La2Pd4Cu3 (space group Cmce), (010) surface | ML-r²SCAN | E<sub>ad</sub> of N using r²SCAN -0.21 eV
I-42d CuAlSe2(110) on I41/amd Mg2NF(101) | ML-r2SCAN+rVV10 with HSE06 band edges | valence band offset ΔE<sub>v</sub> (positive if lower in Mg<sub>2</sub>NF) 0.66 eV
YGaO<sub>3</sub>/AgNbO<sub>3</sub> heterojunction, coherently strained to (001)-oriented BaTiO<sub>3</sub> | an ML model of a dielectric-dependent hybrid + spin-orbit coupling (remark: this method failed a lab check) | conduction band offset ΔE<sub>c</sub> (positive if lower in YGaO<sub>3</sub>) -2.42 eV
1L-GeSe/Rh(111) interface | ML-r2SCAN+rVV10 | work of adhesion W<sub>adh</sub> for rigid separation 2.42 J m⁻²
Pd<sub>5</sub>In<sub>3</sub>/AlN(000-1) | ML-r²SCAN | γ<sub>int</sub> 2.16 J m⁻²
BaSc2Si3O10 (space group P21/m), F on O's site, in the growth that favours it most | ML-r2SCAN with HSE06 band edges (remark: further charges may be stable) | formation energy with the Fermi level at midgap 0.14 eV
amorphous Si–Se (20 at.% Si and 80 at.% Se) | ML-r²SCAN (remark: a learned potential made the glass) | DC dielectric constant 6.45
(001) orthorhombic Hf<sub>4</sub>Zn<sub>3</sub>Ga surface (space group Pmm2) | ML-r²SCAN | surface energy 1.78 J m⁻²